Estimates, from a fitted model

# ML-estimated fundamental gap [eV]; ML-estimated average atomic volume [Å³]
Ni₃Be₆YbLa₃H₂₃ is 1.4, 8.70
R-3m Rb2Mg(SeO3)2 is 5.4, 16.05
ScGeNSe2 is 1.8, 20.5
Sr₂PCuO₆ is 1.9, 12.39
YbHO₂ (No. 31) is 4.4, 10.43
Rb₀.₉₆Na₀.₀₄BrO₃ is 5.3, 17.92